Estimates, from a fitted model

The ML-estimated ionization energy of K2CoO2 (space group Pbcn) is generally given as 3.10 eV. The ML-estimated ionization energy of Zn1.22In0.78N2 is generally given as 5.02 eV.